# Approximate values from a learned model for known or invented materials (not simulated directly)

BaGa2Fe2PIr5 (space group #109)
functional: ML-r2SCAN meta-GGA
real part of the dielectric constant at a wavelength of 633 nm: 6.7

Cr3Mn (space group #187)
functional: ML-r2SCAN meta-GGA
real part of the dielectric constant at a wavelength of 633 nm: 9.3

Ni8Ge2Sb6SeS3 (space group #166)
functional: ML-r2SCAN meta-GGA
real part of the dielectric constant at a wavelength of 633 nm: 1.2

Rh2Pt3Ru2CoNb4 (space group #71)
functional: ML-r2SCAN meta-GGA
real part of the dielectric constant at a wavelength of 633 nm: 5.7

L12 Pt3Co
functional: ML-r2SCAN meta-GGA
real part of the dielectric constant at a wavelength of 633 nm: -14.3

IrCrSr2As2 (space group #115)
functional: ML-r2SCAN meta-GGA
real part of the dielectric constant at a wavelength of 633 nm: 4.1

La3Sc9SiOs6Pt (space group #123)
functional: ML-r2SCAN meta-GGA
real part of the dielectric constant at a wavelength of 633 nm: -0.1

Al3Ir2Zr3 (space group #189)
functional: ML-r2SCAN meta-GGA
real part of the dielectric constant at a wavelength of 633 nm: -3.3

Ta25SiS49 (space group #160)
functional: ML-r2SCAN meta-GGA
real part of the dielectric constant at a wavelength of 633 nm: 7.4

Sc4SiAl3 (space group P4/mmm)
functional: ML-r2SCAN meta-GGA
real part of the dielectric constant at a wavelength of 633 nm: -1.1

Ni4Sc4Y3C3N8 (space group #156)
functional: ML-r2SCAN meta-GGA
real part of the dielectric constant at a wavelength of 633 nm: 6.2

NiMnZrSi2 (space group #119)
functional: ML-r2SCAN meta-GGA
real part of the dielectric constant at a wavelength of 633 nm: 2.3